Formula & Space group & Case & Functional & Valence band maximum below the vacuum level [eV] \\
\hline
Mn$_{3}$(AsO$_{4}$)$_{2}$ & P312, No. 149 & (0001) facet, from the bulk band edges & ML-r2SCAN+U & 5.4 \\
CuBSe$_{2}$ & I$\bar{4}$2d, No. 122 & (110) facet, from the bulk band edges & ML-HSE06 hybrid DFT & 5.4 \\
Mg2As2O7 & C2/m & (111) surface, from the bulk band edges & ML-HSE06 hybrid DFT & 8.8 \\
Rb2LiAlP2 & Ibam & (101) surface, from the bulk band edges & ML-HSE06 hybrid DFT & 3.7 \\